None of the values below was calculated or measured; each is a machine-learned estimate of what the named method would yield. Some random noise has been added.

For an interstitial hafnium atom at the junction of WSi2 (MoSi2 type) and Si(100) (remark: an idealized interface), we find the estimated r²SCAN minimum segregation energy (interface minus semiconductor interior, at the most favourable site) to be about -2.9 eV.
Question: For antimony occupying one Si site at the interface that SiGe(100) forms with RhSi (FeSi type) (remark: an idealized interface), what is the segregation energy per atom (most stable interface position minus a position inside the semiconductor) in estimated r²SCAN? Answer: about -0.9 eV.
Estimated HSE puts the binding energy (positive if they attract) (between neutral defects) for the gallium–silicon complex (Ga(Ge)–Si(Ge)) in diamond-cubic Ge at about -0.2 eV.
The estimated HSE value of the Eb for neutral defects (isolated defects minus complex) for H on Si's site next to interstitial Hf in diamond cubic Si (Fd-3m) is 3.14 eV.
Estimated r2SCAN+rVV10 predicts the relaxed interfacial work of separation for a layer of RuAl(110) on a substrate of Y-terminated YB2(11-21) with nitrogen at 8.4 atoms per nm² sandwiched between them (remark: this method has passed no lab check, and failed one on pairs that react) to be 1.6 J/m².
The entry for tin-site cadmium adjacent to interstitial ruthenium (Cd_Sn–Ru_i) in α-SnO records the estimated HSE binding energy (positive if they attract) (between neutral defects) as 0.8 eV.
For the binding energy of the complex (neutral defects, isolated defects minus complex) for a defect pair of a P-on-S substitution and a Br-on-S substitution in molybdenite (molybdenum disulfide) (P63/mmc, no. 194), the estimated HSE value is 1.03 eV.
If you need the dopant segregation energy for tantalum at an interstitial site at the plane of contact between GdSi2 (ThSi2 type) and Si(110) (remark: an idealized interface), estimated r²SCAN gives about -3.38 eV.
What does estimated HSE give for the binding energy (positive if they attract) (between neutral defects) of a Ti$_\text{i}$-Ti$_\text{i}$ pair in zinc-blende boron arsenide? 1.61 eV.
Checked the estimated HSE incremental binding energy (separate cluster and interstitial minus the combined complex, all neutral) for an extra nickel atom between lattice sites attached to a vacancy whose nearest neighbours include two C in Ge and got 3.1 eV.
